Estimated by a model fitted to DFT

Within ML-HSE06, substitutional Ni on the Zr sublattice next to an extra, interstitial N atom in monoclinic ZrO2 in P21/c (remark: shallow levels aren't counted) is found to have an energy of the -1/-3 transition above the valence band top of 3.21 eV.
Within ML-predicted HSE06, a nearest-neighbor pair of a Hf interstitial and substitutional Lu on the Hf sublattice in Hf0.5Zr0.5O2 in hafnia's polar orthorhombic form, with Hf and Zr in alternate (001) planes (remark: shallow levels aren't counted) is found to have a location of ε(-2/-3) above the valence band edge of 5.33 eV.
A complex of beryllium substituting for hafnium and a C_i interstitial in polar orthorhombic HfO2 in Pca21 was studied in ML-estimated HSE06 (remark: shallow levels aren't counted), where its thermodynamic charge transition level (0/-2) from the valence band equals 3.95 eV.
The K interstitial next to Nb occupying one Al site in α-Al2O3 in R-3c was studied in estimated HSE06 (remark: shallow levels aren't counted), where its 0/-1 charge-state transition energy above the VBM equals 6.98 eV.
Within ML-predicted HSE06, the Si-on-Ga substitution next to the V_Ga defect in wurtzite GaN in P63mc (remark: shallow levels aren't counted) is found to have a ε(-1/-2) above the valence band maximum of 1.88 eV.